Learned estimates of DFT results for possibly hypothetical materials (not calculations):

[ML-r²SCAN] Cs2H2O14P4Si [P-1]: estimated VBM–CBM gap = 6.26 eV
[ML-r²SCAN+U] double perovskite Ca2NiO6W: shear modulus G = 80 GPa